Compound  Space group  Case  Functional  Migration barrier [eV]
BaCu2O3  Cmmm  Ba diffusion via vacancies, ion charge: 2, path: the easiest  ML-r²SCAN on a learned potential's paths  2.32
RbGeF5  P4/mmm  Rb migration by the interstitial mechanism, charge: 2, path: the easiest  ML-r²SCAN on a learned potential's paths  0.54
Cu2(TeO3)Br2  Pccn  Cu diffusion via vacancies, ion charge: 2, path: the easiest  ML-HSE06 on a learned potential's paths  0.81
ZrGa  I4_1/amd  Ga diffusion via vacancies, path: the easiest  ML-r²SCAN on a learned potential's paths  0.87
C8H8BrNO4S  P-1  O diffusion via vacancies, ion charge: -2, path: the easiest  ML-HSE06 on a learned potential's paths  0.92
Be3In4WO16  P-42_1m  In diffusion via vacancies, ion charge: 3, path: the easiest  ML-r²SCAN+U on a learned potential's paths  2.11
SrO  P63mc  Sr migration by the vacancy mechanism, charge: 2, path: the easiest  ML-r²SCAN on a learned potential's paths  1.03
Sr3Pb2O7  Cmcm  O diffusing interstitially, path: the easiest  ML-HSE06 on a learned potential's paths  1.20
Mg2Ni3Ge  R-3m  Ni diffusing interstitially, path: the easiest  ML-r²SCAN on a learned potential's paths  0.45
Li3GaN2  Ia-3  Li diffusion via vacancies, ion charge: 3, path: the easiest  ML-HSE06 on a learned potential's paths  0.57
LaAsO3  Pnma  La migration by the vacancy mechanism, charge: 3, path: the easiest  ML-r²SCAN on a learned potential's paths  2.22
SnS  Pnma  S diffusion via vacancies, ion charge: -2, path: the easiest  ML-HSE06 on a learned potential's paths  0.63
BeSiS2  Pna21  Be migration by the interstitial mechanism, charge: 2, path: the easiest  ML-r²SCAN on a learned potential's paths  0.51
Mg2HgS3  P2_12_12_1  Mg diffusing interstitially, ion charge: 2, path: the easiest  ML-HSE06 on a learned potential's paths  0.75
RbGaSe2  I-42d  Rb migration by the vacancy mechanism, charge: 1, path: the easiest  ML-r²SCAN on a learned potential's paths  0.45
AlGaMo6  Pbcm  Mo diffusing interstitially, path: the easiest  ML-r²SCAN on a learned potential's paths  0.41